# ML estimates for known or invented materials (not simulated directly)

| compound | symmetry | theory | ideal solar cell efficiency for a 0.5 μm thick absorber with direct absorption only [%] |
|---|---|---|---|
| monoclinic Sr$_2$O(TeO$_4$) | No. 12 | ML-r²SCAN shifted to the HSE06 gap | 0.4 |
| rhombohedral Y$_2$AlCrS$_6$ | No. 146 | ML-r²SCAN shifted to the HSE06 gap | 12.3 |
| orthorhombic V$_3$Fe$_2$HN$_{10}$O$_{21}$ | No. 38 | ML-r²SCAN+U shifted to the HSE06 gap | 16.3 |
| triclinic C$_6$H$_6$SrN$_4$O$_4$ | No. 2 | ML-r²SCAN+rVV10 shifted to the HSE06 gap | 0.0 |
| orthorhombic Bi$_3$GaS$_6$ | No. 36 | ML-r²SCAN+rVV10 shifted to the HSE06 gap | 15.8 |
| monoclinic CsNaZnS$_2$ | No. 15 | ML-r²SCAN+rVV10 shifted to the HSE06 gap | 0.5 |
| trigonal K$_2$CoAgH$_6$ | No. 164 | ML-r²SCAN shifted to the HSE06 gap | 0.5 |
| K2NiPdF8 | Cmmm | ML-r²SCAN+U shifted to the HSE06 gap | 1.2 |
| NaScS2O8 | C2/m | ML-r²SCAN shifted to the HSE06 gap | 0.0 |
| rhombohedral Ra$_3$YScO$_6$ | No. 167 | ML-r²SCAN shifted to the HSE06 gap | 0.0 |
| orthorhombic K$_6$Li$_{12}$Co$_7$O$_{17}$ | No. 70 | ML-r²SCAN+U shifted to the HSE06 gap | 8.0 |
| orthorhombic Ra$_4$Te$_3$O | No. 65 | ML-r²SCAN+rVV10 shifted to the HSE06 gap | 10.9 |